Surrogate-model predictions

Fm-3m neodymium monosulfide (100)/Cmcm strontium pyrotantalate (010) was studied in ML-predicted r2SCAN+rVV10 (remark: this method failed a lab check: work of separation), where its separation work equals 0.95 J/m^2. Within ML-predicted r2SCAN+rVV10, C2/m Ni3Sn4(001) on Fm-3m BaO(100) (remark: this method failed a lab check: work of separation) is found to have a separation work of 0.74 J/m^2. I41/a hafnium germanate (001)/R-3m barium hexafluorosilicate (10-10) was studied in ML-predicted r2SCAN+rVV10, where its separation work equals 0.52 J/m^2. I4/mmm indium (101)/Im-3m iron (110) was studied in ML-predicted r2SCAN+rVV10, where its separation work equals 2.46 J/m^2. Within ML-predicted r2SCAN+rVV10, Fddd RuAl2 (101)/P2/c indium tantalate (010) is found to have a separation work of 1.9 J/m^2. Within ML-predicted r2SCAN+rVV10, P-62m Pt2Ge (10-11)/R-3m SrZrN2 (10-14) (remark: this method failed a lab check: work of separation) is found to have a separation work of 2.04 J/m^2. Within ML-predicted r2SCAN+rVV10, P63/mmc C(0001) on Cmcm ScSi(001) is found to have a separation work of 0.42 J/m^2. R-3m barium hexafluorotitanate (11-20)/P-3m1 SrMg2N2 (0001) was studied in ML-predicted r2SCAN+rVV10, where its separation work equals 0.68 J/m^2. Within ML-predicted r2SCAN+rVV10, P4/mbm Mo3B2 (100)/Fm-3m Co2FeAl (110) is found to have a separation work of 4.46 J/m^2. R-3m PtCoO2 (0001)/P-62m CaAgAs (10-10) was studied in ML-predicted r2SCAN+rVV10 (remark: this method failed a lab check: work of separation), where its separation work equals 3.81 J/m^2. Within ML-predicted r2SCAN+rVV10, I4/mmm barium orthoplumbate (001)/I-42d silver gallium selenide (101) is found to have a separation work of 0.52 J/m^2. I4/mcm pentatungsten trisilicide (100)/I4/mcm pentavanadium trisilicide (100) was studied in ML-predicted r2SCAN+rVV10, where its separation work equals 5.9 J/m^2. P21/c molybdenum dioxide (10-1)/C2/m Pt3Si (110) was studied in ML-predicted r2SCAN+rVV10, where its separation work equals 1.85 J/m^2. P213 cobalt monosilicide (111)/P63/mmc Ti2AlC (0001) was studied in ML-predicted r2SCAN+rVV10, where its separation work equals 5.07 J/m^2. Pm-3m LaCd (110)/Ia-3 yttrium oxide (110) was studied in ML-predicted r2SCAN+rVV10 (remark: this method failed a lab check: work of separation), where its separation work equals 2.07 J/m^2. Within ML-predicted r2SCAN+rVV10, P-6m2 zirconium monotelluride (10-11)/Pnma calcium hydride (100) (remark: this method failed a lab check: work of separation) is found to have a separation work of 1.72 J/m^2.